- amorphous Si$_{38.5}$Zr$_{3.8}$O$_{4}$N$_{53.7}$: ML-r2SCAN+rVV10 (remark: a learned potential made the glass) formation energy -1.25 eV per atom
- amorphous Fe86B14 oxynitride with 11% N: ML-r2SCAN+rVV10 (remark: a learned potential made the glass) formation energy -1.85 eV per atom
- amorphous silicon magnesium zirconium oxide (Si$_{0.57}$Mg$_{0.33}$Zr$_{0.1}$O$_{1.67}$): ML-r2SCAN+rVV10 (remark: a learned potential made the glass) formation energy -3.04 eV per atom
- amorphous Si$_{28.8}$Y$_{6.7}$Ca$_{3.9}$O$_{38.8}$N$_{21.8}$: ML-r2SCAN+rVV10 (remark: a learned potential made the glass) formation energy -2.44 eV per atom
- amorphous Te-Al-Ge-Sn (11 at.% Al, 9 at.% Ge and 5 at.% Sn, balance Te): ML-r2SCAN+rVV10 (remark: a learned potential made the glass) formation energy -0.06 eV per atom
- amorphous Ta-Si-O (cation ratio Ta:Si = 91:9): ML-r2SCAN+rVV10 (remark: a learned potential made the glass) formation energy -3.02 eV per atom
- amorphous hafnium lutetium lanthanum aluminum oxide (Hf$_{0.32}$Lu$_{0.28}$La$_{0.22}$Al$_{0.18}$O$_{1.66}$): ML-r2SCAN+rVV10 (remark: a learned potential made the glass) formation energy -3.68 eV per atom
- amorphous Al$_{33.8}$La$_{5.2}$Y$_{4.3}$O$_{40.3}$N$_{16.4}$: ML-r2SCAN+rVV10 (remark: a learned potential made the glass) formation energy -2.76 eV per atom